# Neural-network predictions for known or invented materials (not calculations)

Crystal; Space group; Theory; Absorption of a small sphere in water (700 to 1350 nm) [μm²/μm³]
Fe4MnGe2; R-3m, #166; ML-DFT (r2SCAN); 6.0
SrCo3Ni2; P6/mmm, #191; ML-DFT (r2SCAN); 4.7
NiCuAl4; Cmcm, #63; ML-DFT (r2SCAN); 4.5
CoRhPd2; P4/mmm; ML-DFT (r2SCAN); 2.9
Hf2RhCu; P4/mmm; ML-DFT (r2SCAN); 5.4
Nb3Ge4N4; Pbcn, #60; ML-DFT (r2SCAN); 4.4
Ir3Pd2Ga2; R-3m, #166; ML-DFT (r2SCAN); 3.8
Mg2Ag5Ga4; P-1, #2; ML-DFT (r2SCAN); 2.8